Properties predicted by machine learning for real and hypothetical materials

When a film of rhombohedral TeO3(01-12) on orthorhombic Cs2S(001) is calculated with ML-r²SCAN+rVV10 with HSE06 band edges, the valence offset (film less substrate) is -2.5 eV.

When a film of cubic SrF2(110) on monoclinic Ta2O5(110) is calculated with ML-r²SCAN+rVV10 with HSE06 band edges, the valence offset (film less substrate) is -2.7 eV.

We ran ML-r²SCAN+rVV10 with HSE06 band edges on a film of cubic NaI(100) on tetragonal AlGaAs2(100) [zincblende (110)], fit 2 and found that its valence offset (film less substrate) is -1.6 eV.

We ran ML-r²SCAN+rVV10 with HSE06 band edges on a film of cubic NaBr(110) on tetragonal SrS2(112), fit 3 and found that its valence offset (film less substrate) is -2.7 eV.

When a film of tetragonal CdZnTe2(100) [zincblende (110)] on orthorhombic CaSO4(100) is calculated with ML-r²SCAN+rVV10 with HSE06 band edges, the valence offset (film less substrate) is 3.7 eV.

When a film of tetragonal ZnSiAs2(100) on orthorhombic Sr2Nb2O7(010) is calculated with ML-r²SCAN+rVV10 with HSE06 band edges, the valence offset (film less substrate) is 3.1 eV.

When a film of monoclinic Ga2Se3(010) on cubic SiC2N4(110) is calculated with ML-r²SCAN+rVV10 with HSE06 band edges, the valence offset (film less substrate) is 1.5 eV.

We ran ML-r²SCAN+rVV10 with HSE06 band edges on a film of orthorhombic Ba3GeO(010) on cubic Sc4C3(100) and found that its valence offset (film less substrate) is -0.2 eV.

We ran ML-r²SCAN+rVV10 with HSE06 band edges on a film of tetragonal MnF2(110) on rhombohedral BiI3(01-12) and found that its valence offset (film less substrate) is -0.5 eV.

When P41212 MgAs4(101) on R-3m BaSiF6(11-20) is calculated with ML-r²SCAN+rVV10 with HSE06 band edges, the valence offset (film less substrate) is 5.9 eV.

When a film of trigonal BaMg2P2(0001) on tetragonal Cu2WS4(001) is calculated with ML-r²SCAN+rVV10 with HSE06 band edges, the valence offset (film less substrate) is 1.7 eV.

We ran ML-r²SCAN+rVV10 with HSE06 band edges on I41/a HfGeO4(001) on F-43m VFeSb(110) and found that its valence offset (film less substrate) is -3.7 eV.

We ran ML-r²SCAN+rVV10 with HSE06 band edges on a film of rhombohedral BaTiF6(10-10) on WS3(100) (Pnma) and found that its valence offset (film less substrate) is -5.0 eV.

When a film of monoclinic Cu2SiSe3(010) on cubic Rb2TeCl6(110) is calculated with ML-r²SCAN+rVV10 with HSE06 band edges, the valence offset (film less substrate) is 2.1 eV.

We ran ML-r²SCAN+rVV10 with HSE06 band edges on a film of tetragonal AgInS2(101) on orthorhombic SrSi6N8(110) and found that its valence offset (film less substrate) is 0.8 eV.

When a film of trigonal HfSe2(0001) on PdP2(100) (Pa-3) is calculated with ML-r²SCAN+rVV10 with HSE06 band edges, the valence offset (film less substrate) is -0.2 eV.